Estimated by a model fitted to DFT

estimated r2SCAN+rVV10 gives orthorhombic SrN₆ (011) grown on tetragonal xenon difluoride (101) a work of separation of 0.32 J/m².